Surrogate-model predictions

With ML-estimated HSE06, we obtain for a complex of Li in place of one Al atom and Mn on the Al site in wurtzite AlN (remark: shallow levels aren't counted) a position of the +2/+1 level above the VBM of 0.15 eV. Calculations on a vacancy of O next to interstitial Cl in cubic Y2O3 with ML-estimated HSE06 (remark: shallow levels aren't counted) yield a +2/+1 ionization level above the VBM of 1.46 eV. Calculations on Y on the Si site paired with a Si vacancy in CoSi2 (fluorite-type) with surrogate r2SCAN yield a hopping barrier for long-range diffusion of 2.26 eV. With surrogate HSE06, we obtain for the F_O substitutional defect adjacent to the Li-on-Hf substitution in monoclinic HfO2 (remark: shallow levels aren't counted) a +2/+1 thermodynamic level below the CBM of 5.41 eV. Calculations on C on Al's site next to P on As's site in zinc-blende AlAs with estimated HSE06 (remark: shallow levels aren't counted) yield a 0/-1 level below the conduction band minimum of 0.6 eV. With surrogate HSE06, we obtain for an Y atom occupying an Al site next to a Cr atom at an interstitial site in α-Al2O3 [R-3c] a pair binding energy at total charge +3 of 0.25 eV. With surrogate HSE06, we obtain for the Ca-on-Zr substitution and a single Li atom replacing Zr side by side in zircon, ZrSiO4 a charge-neutral pair binding energy of 1.11 eV. With ML-r2SCAN, we obtain for Re interstitial with charge +4 in HfZrO4 [Pc] (ordered ferroelectric) an energy barrier for diffusion (excluding formation) of 2.68 eV. With ML-estimated HSE06, we obtain for the C vacancy beside In in place of one C atom in diamond (C) a binding energy associated with In_C(0) + v_C(+1) → In_C–v_C(+1) of 9.5 eV. Calculations on Ge at a site normally held by In with an interstitial N atom as its nearest neighbour in bixbyite In2O3 with estimated HSE06 yield a binding energy (positive if they attract) (Fermi level at mid-gap) of 0.09 eV. With ML-HSE06, we obtain for substitutional C on the N sublattice next to a Mn_i interstitial in orthorhombic Si2N2O a charge-neutral pair binding energy of 2.89 eV. Calculations on interstitial Br diffusion in ZnS [F-43m] (zinc-blende, charge +3) with surrogate HSE06 yield a migration barrier of 1.12 eV. Calculations on Mg on Cd's site next to P on Te's site in zinc-blende CdTe with surrogate HSE06 (remark: shallow levels aren't counted) yield a (+1/-1) level measured from the valence band maximum of 0.18 eV. With ML-estimated HSE06, we obtain for a single Be interstitial immediately neighbouring one N atom in place of a host Si atom in 4H-SiC [P63mc] (remark: shallow levels aren't counted) a thermodynamic +1/0 level above the valence band of 2.5 eV. Calculations on vanadium on a lattice site next to Pd on a lattice site in diamond cubic elemental silicon with ML-HSE06 yield a complex binding energy (Pd_Si^0 + vanadium_Si^+ ⇌ (Pd_Si-vanadium_Si)^+, > 0 is attractive) of 0.9 eV. Calculations on a complex of selenium replacing an arsenic atom and interstitial chromium in zinc-blende GaAs with ML-estimated HSE06 yield a binding energy of the complex formed via Se_As(+1) + Cr_i(+1) → Se_As–Cr_i(+2) of -0.28 eV. Calculations on a complex of substitutional O on the Se sublattice and a Zn atom occupying a W site in bulk 2H-WSe2 with ML-HSE06 yield a binding energy of the -2 complex of 0.33 eV. With estimated HSE06, we obtain for a complex of substitutional P on the O sublattice and a Sc atom occupying a Ga site in β-Ga2O3 an equilibrium binding energy at the host's own trapped hole's level of -0.1 eV. With surrogate HSE06, we obtain for a nearest-neighbor pair of interstitial Co and Se on the O site in monoclinic ZrO2 [P21/c] a complex binding energy, Se_O(+4) + Co_i(+3) → Se_O–Co_i(+7) of -1.62 eV. With surrogate r2SCAN, we obtain for S on W moving with a neighbouring V_W in W (bcc) a migration barrier of 1.9 eV. Calculations on an interstitial Li atom and the F vacancy on neighbouring sites in CaF2 [Fm-3m] with estimated HSE06 yield a binding energy (positive if they attract) (v_F(0) + Li_i(+1) → v_F–Li_i(+1)) of 0.63 eV. Calculations on Ga occupying one Si site next to the As_O substitutional defect in α-quartz SiO2 with ML-predicted HSE06 (remark: shallow levels aren't counted) yield a -1/-2 ionization level above the VBM of 5.5 eV. With ML-estimated HSE06, we obtain for substitutional Ca on the Ge site as a nearest neighbour of N on the O sublattice in rutile GeO2 a Fermi-level-dependent binding energy at mid-gap of -0.18 eV. Calculations on the K_Ga-V_Ga pair in zinc-blende GaP with ML-estimated HSE06 (remark: shallow levels aren't counted) yield a ε(-2/-3) referenced to the valence band edge of 1.36 eV. Calculations on a complex of As at a N site and substitutional C on the N sublattice in c-BN with estimated HSE06 (remark: shallow levels aren't counted) yield a location of ε(0/-1) above the valence band edge of 1.93 eV. With surrogate r2SCAN, we obtain for Cr migration by the interstitial mechanism in LaAlO3 [R-3c] (rhombohedral, charge +1) a long-range migration barrier of 1.67 eV. With ML-predicted HSE06, we obtain for one Zr atom in place of a host Ga atom immediately neighbouring S substituting for N in wurtzite GaN a binding energy evaluated at the conduction band's bottom of -0.73 eV. With estimated r2SCAN, we obtain for interstitially diffusing Ag [+2] in La2O3 [P-3m1] (hexagonal) a migration barrier of 1.08 eV. Calculations on P on Sn's site next to a vacancy of Sn in rutile SnO2 with estimated HSE06 yield a binding energy, neutral complex from neutral partners of 2.6 eV. With estimated HSE06, we obtain for Ti in place of one B atom beside Al in place of one B atom in zinc-blende BAs a binding energy (positive if they attract) (Al_B(0) + Ti_B(0) → Al_B–Ti_B(0)) of 0.02 eV. With ML-predicted r2SCAN, we obtain for B on the Pt site paired with a Pt vacancy in fcc Pt a migration barrier of 0.82 eV.